Estimates, from a fitted model

Columns: ML-estimated highest phonon frequency [cm⁻¹]; ML-estimated shear modulus G [gigapascals]; ML-estimated thermal conductivity k [W/(m K)]; ML-estimated melting temperature T_m [kelvins]; ML-estimated formation enthalpy [eV/atom]
Rb0.97K0.03NaMoO4 910 16 1.6 1100 -2.2
K2S3Se 440 7.8 0.9 610 -0.8
KO6RbV2 1000 14 1.6 870 -2.4
AuN2Na 1300 18 5.3 810 0.16
Sr2Fe0.4606Co0.0094Ni0.5Te0.94O6 760 57 2.7 1800 -2.3
Ba2CrMgO6 770 62 3.3 1700 -2.7
Fe2.397Mn0.1176Cd0.4704O4 690 57 6.2 1600 -1.7